* film of Ag(100) on AlP(110): ML-r²SCAN+rVV10 with HSE06 band edges (remark: this method failed a lab check) barrier height Φ$_{Bn}$ 0.9 eV
* Pm-3n Mo3Ge(100) on R-3m Sb2Te2Se(0001): ML-r²SCAN+rVV10 with HSE06 band edges (remark: this method failed a lab check) barrier height Φ$_{Bn}$ -0.1 eV